At the ML-r²SCAN level, Mo3Se4 (P3m1) shows a ΔH_f of -0.5 eV per atom.
According to ML-r2SCAN+U and HSE06, YFeO3 (Pm) has an electronic contribution to the dielectric constant of 4.9.
At the ML-GGA-PBEsol level, Ca8In3Ga5Sn2N8 (P41) shows a B_0 of 73 GPa.
At the ML-r2SCAN+rVV10 level, W(110) on ZrO2(111) (baddeleyite structure) (remark: this method failed a lab check) shows a W_sep of 1.9 J m⁻².